compound; space group; case; theory; remark; acceptor ionization energy (0/-1) [eV]
La3CuGeS7; P63, No. 173; Sc atom occupying a La lattice site (Sc_La); ML-HSE; further charges may be stable; 2.5
CuGa3As2Te2; P-4m2, No. 115; Br atom occupying a Cu lattice site (Br_Cu); ML-r2SCAN with HSE06 band edges; further charges may be stable; 0.6